To the reader: each result here is what a machine-learned model estimates the named functional would give, not a calculation or measurement. Some random noise has been added.

In the ML-r2SCAN description of Ag(001) in contact with B-type pentoxide-type Nb2O5(111) across an interface containing an amount of Si equivalent to 1/3 ML (remark: not checked against measurements), the work of separation (relaxed separated slabs minus the joined interface, per unit area, with the impurity on its preferred side) is 0.90 J/m².
The binding energy (energy released when two neutral defects form a neutral pair) for the 1NN complex of the Li-on-Zn substitution with one Ca atom in place of a host Ga atom in InGaZnO4 (P2/m), according to ML-HSE06, is 0.60 eV.
In the ML-HSE06 description of substitutional Te on the N site directly beside C occupying one N site in wurtzite GaN, the pair binding strength (energy by which the neutral pair lies below its separate neutral constituents) is 2.9 eV.
We consider an overlayer of Sr(001) on CrB-type YSi(010) with an amount of Cl equivalent to 0.44 ML at the buried interface (remark: not checked against measurements), for which the ML-r2SCAN relaxed separation work (lower of the values for leaving the impurity on the film or on the substrate) is 1.0 J/m².
The ML-r2SCAN value of the bulk-to-interface segregation energy for Mg occupying one Si site at the junction of NbPt2 and Si(111) (remark: an idealized interface) is -2.51 eV.
In this work, the work of separation for the NiAl(110)/Ti-ended aluminium diboride-type TiB2(0001) stack with 8.0e14 B atoms per square centimetre between the layers (remark: this method has passed no lab check, and failed one on pairs that react) at the ML-r2SCAN+rVV10 level is about 4.1 J/m2.
The ML-r2SCAN interfacial segregation energy for one Zr atom in an interstitial position at the interface that Si(001) forms with RhIn (remark: an idealized interface) is -3.0 eV.
For a system consisting of the In/Ge(110) heterointerface hosting interstitial Fe (remark: an idealized interface), the ML-r2SCAN segregation energy per atom (most stable interface position minus a position inside the semiconductor) is about -1.7 eV.
Going by ML-HSE06, the defect-defect binding energy for a single Pd interstitial in the first coordination shell of Au occupying one Ge site in SiGe, ordered as zinc blende (the real alloy is random) (remark: all defects neutral) should be 0.9 eV.
ML-r2SCAN predicts the bulk-to-interface segregation energy for one Mo atom in an interstitial position at an interface site in the Ni2Si (Co2Si type)/SiGe(110) stack (remark: an idealized interface) to be about -1.45 eV.
For a system consisting of the Ag(111)/Al2O3(0001) (corundum structure) interface with 2.2 atoms/nm² of C (remark: this method failed a lab check: a work of adhesion's change between two substrates), the ML-r2SCAN+rVV10 work of separation is 0.8 J/m².
What does ML-r2SCAN give for the interface segregation energy of Sn at a site normally held by Si at the VGe2/Si(001) interface (remark: an idealized interface)? -0.6 eV.
Question: For SiGe, ordered as zinc blende (the real alloy is random) with the Si monovacancy sitting right next to Ru on the Ge sublattice, what is the binding energy (cost of moving the two defects far apart, all species neutral) in ML-HSE06? Answer: 2.1 eV.
